Surrogate-model predictions

When SrCl2(111) grown on cubic CsPbBr3(100) is calculated with ML-predicted r2SCAN+rVV10, the work of interfacial separation is 0.3 J/m2.

We ran ML-predicted r2SCAN+rVV10 on Cu3Au(111) grown on MoO3(100) (remark: this method failed a lab check: work of separation) and found that its work of interfacial separation is 0.76 J/m2.

We ran ML-predicted r2SCAN+rVV10 on Ba2CaWO6(110) grown on Ba2SnO4(001) and found that its work of interfacial separation is 2.12 J/m2.

When Dy(0001) grown on ScAl3(111) is calculated with ML-predicted r2SCAN+rVV10, the work of interfacial separation is 2.35 J/m2.